# Neural-network predictions for possibly hypothetical materials

Calculations on the Ru(101̄1)–monolayer MoSi₂N₄ interface with ML-r2SCAN+rVV10 with HSE06 band edges (remark: this method failed a lab check) yield an n-type Schottky barrier of 0.09 eV.
Calculations on Sr₆YAl(BO₃)₆ (R3̄) with ML-DFT-HSE06 yield an estimated energy gap of 6.88 eV.